Estimated by a model fitted to DFT

compound  system  theory  binding energy (positive if they attract) (Ga_Ge(-1) + Te_Ge(+2) → Ga_Ge–Te_Ge(+1)) [eV]
Ge  Ga(Ge)-Te(Ge) associate  ML-HSE  0.83